Surrogate-model predictions

| formula | space group | system | method | remark | result |
|---|---|---|---|---|---|
| 4H-SiC | - | vanadium at the Si position paired with the Ni interstitial | ML-HSE06 hybrid DFT | - | pair binding energy (positive if bound) for (vanadium_Si-Niᵢ)•• from vanadium_Si• + Niᵢ• 0.15 eV |
| diamond-cubic Si | Fd3̄m, cubic | diffusion of the Nb_Si-V_Si complex, -2 charge state | estimated r2SCAN meta-GGA | - | migration barrier 1.88 eV |
| baddeleyite-type HfO₂ | - | Lu_Hf-Mn_Hf complex | ML-estimated HSE06 hybrid DFT | shallow levels aren't counted | transition level (3−/4−) below E_c 0.33 eV |
| θ-Al₂O₃ | C2/m, monoclinic | migration of the Mg interstitial, neutral | ML-predicted HSE06 hybrid DFT | - | migration barrier 0.57 eV |
| monoclinic ZrO₂ | P2₁/c, monoclinic | Coᵢ-Oᵢ complex | ML-predicted HSE06 hybrid DFT | shallow levels aren't counted | double acceptor level (−/2−) above E_v 4.38 eV |
| wurtzite GaN | P6₃mc, hexagonal | La_Ga-Si_Ga complex | ML-estimated HSE06 hybrid DFT | - | pair binding energy (positive if bound) for n-type limit, E_F = E_c 0.21 eV |